Surrogate-model predictions

| Compound | Method | Remark | Result |
|---|---|---|---|
| tetragonal LaOF(001)/cubic SrTiO3(110) | ML-predicted r²SCAN+rVV10 | - | work of separation (WoS) 1.84 J/m^2 |
| P63/mmc Co(0001) on P-3m1 BaMg2As2(10-11) | ML-predicted r²SCAN+rVV10 | this method failed a lab check: work of separation | work of separation (WoS) 1.34 J/m^2 |
| trigonal ZrS2(0001)/cubic CeO2(111) | ML-predicted r²SCAN+rVV10 | - | work of separation (WoS) 0.49 J/m^2 |
| cubic K2Te(111)/cubic K2S(111) | ML-predicted r²SCAN+rVV10 | - | work of separation (WoS) 0.25 J/m^2 |
| orthorhombic CoGe2(201)/hexagonal MoN(10-11) | ML-predicted r²SCAN+rVV10 | - | work of separation (WoS) 2.94 J/m^2 |
| Pm-3m CoAl(110) on P63mc CuI(11-20) | ML-predicted r²SCAN+rVV10 | this method failed a lab check: work of separation | work of separation (WoS) 1.18 J/m^2 |
| tetragonal TiAl(110)/rhombohedral NiS(11-20) | ML-predicted r²SCAN+rVV10 | - | work of separation (WoS) 3.12 J/m^2 |
| P63/mmc PdTe(10-10) on R-3m Sb2Te3(0001) | ML-predicted r²SCAN+rVV10 | this method failed a lab check: work of separation | work of separation (WoS) 0.31 J/m^2 |
| orthorhombic Nb2B3(010)/hexagonal Ru(0001) | ML-predicted r²SCAN+rVV10 | - | work of separation (WoS) 4.81 J/m^2 |
| Ag(001) on Ti-ended Ti2AlN(0001) (211 MAX structure) | ML-predicted r²SCAN+rVV10 | this method has passed no lab check, and failed one on pairs that react | interfacial cleavage energy 3.3 J/m^2 |
| cubic Co(110)/cubic AgSbF6(110) | ML-predicted r²SCAN+rVV10 | this method failed a lab check: work of separation | work of separation (WoS) 1.96 J/m^2 |
| Pm-3m Ti3AlC(110) on Fd-3m Ca2Nb2O7(110) | ML-predicted r²SCAN+rVV10 | this method failed a lab check: work of separation | work of separation (WoS) 1.92 J/m^2 |
| hexagonal Ti(10-10)/hexagonal Sm(0001) | ML-predicted r²SCAN+rVV10 | - | work of separation (WoS) 2.9 J/m^2 |
| orthorhombic Nb3B4(001)/rhombohedral RbSmSe2(10-14) | ML-predicted r²SCAN+rVV10 | this method failed a lab check: work of separation | work of separation (WoS) 1.56 J/m^2 |
| tetragonal Gd2BiO2(001)/cubic Au(111) | ML-predicted r²SCAN+rVV10 | - | work of separation (WoS) 2.72 J/m^2 |
| hexagonal Ti2GaN(10-11)/cubic TbMg(111) | ML-predicted r²SCAN+rVV10 | - | work of separation (WoS) 2.39 J/m^2 |
| cubic ScNi2(111)/cubic AlSb(111)B | ML-predicted r²SCAN+rVV10 | this method failed a lab check: work of separation | work of separation (WoS) 2.66 J/m^2 |
| P-43m Cu3VS4(100) on Pbca ZnAs(001) | ML-predicted r²SCAN+rVV10 | - | work of separation (WoS) 0.75 J/m^2 |
| monoclinic HgCdO2(010)/trigonal HfS2(0001) | ML-predicted r²SCAN+rVV10 | - | work of separation (WoS) 0.38 J/m^2 |
| orthorhombic Y3Ge4(001)/tetragonal Ir3Si(110) | ML-predicted r²SCAN+rVV10 | - | work of separation (WoS) 4.2 J/m^2 |
| cubic Ag(100)/cubic Nb3Pt(110) | ML-predicted r²SCAN+rVV10 | - | work of separation (WoS) 2.91 J/m^2 |
| hexagonal CaAgP(10-10)/cubic PbS(100) | ML-predicted r²SCAN+rVV10 | - | work of separation (WoS) 1.15 J/m^2 |
| orthorhombic Co2Si(100)/tetragonal ZrS(001) | ML-predicted r²SCAN+rVV10 | - | work of separation (WoS) 2.96 J/m^2 |
| Re(0001) on SrMoO3(110) (cubic perovskite structure) | ML-predicted r²SCAN+rVV10 | this method has passed no lab check, and failed one on pairs that react | interfacial cleavage energy 2.49 J/m^2 |